* F-43m GaSb(111)A on Pna21 BeSiN2(010): ML-r2SCAN+rVV10 (remark: this method failed a lab check) interfacial work of separation 1.17 J/m²